Estimated by a model fitted to DFT

According to ML-estimated r2SCAN+rVV10, Pt(001) on B-ended YB2(0001) (aluminium diboride structure) (remark: this method has passed no lab check, and failed one on pairs that react) has a work of separation of 5.29 J/m².

According to ML-estimated r2SCAN+rVV10, TaN(10-11) (P-6m2) deposited on Ru2Si(001) has a work of separation of 4.53 J/m².

At the ML-estimated r2SCAN+rVV10 level, I4/mcm Pt3Ge(112) on Pm-3m Pd3Sn(110) shows a work of separation of 3.45 J/m².

According to ML-estimated r2SCAN+rVV10, Zr2InN(0001) deposited on TiRe(100) has a work of separation of 4.92 J/m².

At the ML-estimated r2SCAN+rVV10 level, Nb3Te(111) deposited on SnSe2(0001) (remark: this method failed a lab check: work of separation) shows a work of separation of 3.18 J/m².

At the ML-estimated r2SCAN+rVV10 level, NbGe2(10-10) deposited on YN(100) (remark: this method failed a lab check: work of separation) shows a work of separation of 1.87 J/m².

According to ML-estimated r2SCAN+rVV10, P63/mmc WS2(0001) on R-3c LaAlO3(0001) has a work of separation of 0.37 J/m².

According to ML-estimated r2SCAN+rVV10, Ag(111) deposited on CrO2(110) has a work of separation of 1.39 J/m².